Surrogate-model predictions

Task: estimate the ML-predicted HSE06 result for B on Zn's site next to a vacancy of Zn in wurtzite ZnO.
Answer: binding energy (positive if they attract) (B_Zn(+1) + v_Zn(-2) → B_Zn–v_Zn(-1)) 1.38 eV

Task: estimate the surrogate HSE06 result for a S_O substitution next to an extra, interstitial nitrogen atom in bixbyite In2O3.
Answer: reaction energy gain for S_O(0) + N_i(+1) → S_O–N_i(+1) 0.42 eV

Task: estimate the surrogate HSE06 result for As on N's site next to C on B's site in h-BN.
Answer: binding energy (positive if they attract) (As_N(0) + C_B(-1) → As_N–C_B(-1)) 2.18 eV

Q: What does ML-HSE06 give for a complex of an In_C substitution and substitutional N on the C sublattice in 4H-SiC?
A: The energy lowering upon pairing, In_C(0) + N_C(+1) → In_C–N_C(+1) is 0.47 eV.

Task: estimate the estimated HSE06 result for an interstitial Cr atom paired with the Si-on-O substitution at nearest-neighbour distance in α-Al2O3.
Answer: binding energy (positive if they attract) (Si_O(0) + Cr_i(+1) → Si_O–Cr_i(+1)) 2.36 eV

Q: What does surrogate HSE06 give for the P_Si-Cr_i pair in silicon (remark: shallow levels aren't counted)?
A: The +1/0 ionization level above the VBM is 1.11 eV.

Q: What does estimated HSE06 give for one N atom in place of a host O atom paired with the Br-on-O substitution at nearest-neighbour distance in monoclinic HfO2 (remark: shallow levels aren't counted)?
A: The +4/+3 transition level relative to the CBM (downward) is 4.56 eV.

Task: estimate the ML-estimated HSE06 result for a nearest-neighbor pair of Zr in place of one B atom and Si at a B site in cubic BAs [F-43m].
Answer: binding energy for E_F pinned at the conduction band's bottom -0.18 eV

Q: What does estimated HSE06 give for one B atom in place of a host Zn atom with Sr at a site normally held by Zn as its nearest neighbour in zinc-blende ZnTe?
A: The binding energy (positive if they attract) (between neutral defects) is 0.34 eV.

Q: What does ML-predicted HSE06 give for a nearest-neighbor pair of interstitial oxygen and an extra, interstitial manganese atom in β-Ga2O3?
A: The binding energy (positive if they attract) (between neutral defects) is 2.02 eV.

Task: estimate the ML-estimated HSE06 result for P in interstitial configuration in charge state +1 in GeO2 [P3121] (α-quartz).
Answer: rate-limiting migration barrier 1.39 eV

Task: estimate the surrogate HSE result for the complex formed by interstitial vanadium and oxygen on the nitrogen site in aluminium nitride (AlN).
Answer: pair binding energy (O_N[-1] + vanadium_i[0] -> (O_N-vanadium_i)[-1], positive = bound) 1.35 eV

Q: What does ML-predicted HSE06 give for interstitial H next to an extra, interstitial Li atom in bulk 2H-WS2?
A: The binding energy (positive if they attract) (between neutral defects) is 1.44 eV.

Task: estimate the surrogate r2SCAN result for Ca_i [+2] in bulk 2H-MoS2.
Answer: kinetic barrier to long-range diffusion 1.35 eV

Task: estimate the ML-HSE06 result for the N_O substitutional defect with In occupying one Y site as its nearest neighbour in bixbyite Y2O3.
Answer: neutral complex dissociation energy 0.41 eV

Task: estimate the ML-predicted HSE06 result for Nb on Hf's site next to Se on O's site in hafnon (HfSiO4).
Answer: binding energy (positive if they attract) (Nb_Hf(0) + Se_O(0) → Nb_Hf–Se_O(0)) 0.55 eV

Task: estimate the estimated HSE06 result for Mg substituting for Zr next to Zn at a Zr site in monoclinic ZrO2 [P21/c] (remark: shallow levels aren't counted).
Answer: ε(-2/-4) measured down from the conduction band edge 3.14 eV

Task: estimate the ML-HSE06 result for interstitially diffusing Bi, q = +3 in In0.5Ga0.5As, with In and Ga in alternate (001) planes (the real alloy is mostly random).
Answer: migration barrier 1.22 eV

Task: estimate the estimated r2SCAN result for F-site N with an adjacent F vacancy in charge state -1 in YF3 [Pnma] (orthorhombic).
Answer: migration barrier 0.91 eV

Q: What does ML-HSE06 give for a nearest-neighbor pair of a Mg atom occupying a Zn site and an Al_In substitution in InGaZnO4 [P2/m] (an ordered alloy)?
A: The equilibrium binding energy at mid-gap is 0.02 eV.

Task: estimate the ML-HSE06 result for a Be atom occupying a C site next to substitutional Ga on the C sublattice in diamond.
Answer: stabilization energy of the pair in Be_C(0) + Ga_C(-1) → Be_C–Ga_C(-1) 3.85 eV

Q: What does ML-predicted HSE06 give for Ca on the Ga site paired with a Ga vacancy, q = -4 in GaP (zinc-blende)?
A: The kinetic barrier to long-range diffusion is 2.26 eV.

Q: What does ML-HSE06 give for a single Li atom replacing W with In occupying one W site as its nearest neighbour in bulk 2H-WSe2?
A: The binding energy (positive if they attract) (between neutral defects) is 1.18 eV.

Task: estimate the estimated HSE06 result for a nearest-neighbor pair of Sb in place of one Sr atom and Ga on the Sr site in antiferrodistortive SrTiO3.
Answer: binding energy at E_F = the host's own trapped hole's level 0.23 eV